Estimates from a network trained on simulations for real and hypothetical materials:

amorphous Hf0.2Ti0.8O2–GaN interface by ML-r²SCAN with hybrid band edges (remark: a learned potential made the glass; this method failed a lab check) -> conduction-edge offset (insulator relative to the semiconductor) 0.7 eV
monolayer MoSe2 on VTe2 by ML-r²SCAN+rVV10 with HSE06 band edges (remark: this method failed a lab check) -> φ_Bn 1.0 eV
Cs4SnTe4 in P-43n by ML-r²SCAN+rVV10 -> predicted VBM–CBM gap 1.9 eV
Rb3Cu7O5 in P-62c, (11-28) surface, from the bulk band edges by ML-HSE06 hybrid DFT -> E_vac − E_VBM 4.2 eV